Estimates, from a fitted model

# ML-estimated volume per atom [Å³]; ML-estimated Debye temperature [K]; ML-estimated formation enthalpy [eV/atom]; ML-estimated highest phonon frequency [cm⁻¹]; ML-estimated bulk modulus B [gigapascals]
FeS6Te6, 26.1, 196, -0.09, 344, 25.1
H10N3O2PSe, 10.06, 311, -0.64, 3318, 16.7
Cs2TaF6, 19.62, 176, -3.28, 589, 20.2
OPrS2Yb, 19.87, 280, -2.82, 454, 91
ErLi3O3 (P6_3/m, #176), 10.34, 551, -2.78, 666, 100
GaNaNiO11V2, 13.84, 403, -1.85, 973, 52
C2CsO6Sm, 14.92, 292, -2.39, 1487, 48.8
AgBaS3Y, 24.1, 263, -1.89, 283, 55
CrO6PSr2, 11.74, 521, -2.97, 999, 142
InS6Sr2Ta, 22.8, 265, -1.56, 404, 64
Ga4Fe, 16.35, 373, -0.17, 318, 95
Al6F21K2Na, 12.19, 517, -3.77, 736, 67
AuC12O5, 14.85, 221, -0.03, 2537, 14.1
CuY4S4Cl2 (Pnma), 22.1, 301, -2.13, 339, 64
rubidium calcium bromide, 35.0, 161, -2.29, 207, 17.7
Ag2Hg3O4, 16.48, 145, -0.36, 609, 50
Bi2Cu2O4Se2Sm (I4/mmm, #139), 16.91, 232, -1.49, 490, 65
P3Rb2S5Se9Sn3, 28.7, 163, -0.55, 524, 16.3
Cu3RbSe5Tm2, 22.8, 219, -1.28, 218, 49.3
InO12RbTe2Zr2, 14.79, 388, -2.25, 852, 91
Cs2O2Pd, 21.7, 204, -1.20, 525, 49.6
Ca2Cu2O11Pr2Ti2 (P4/mmm, #123), 11.85, 481, -2.96, 749, 135
Ag6Cl20Hf2Hg3, 25.4, 124, -1.11, 337, 20.3
CsSm3H2CO2, 18.06, 263, -1.79, 1202, 67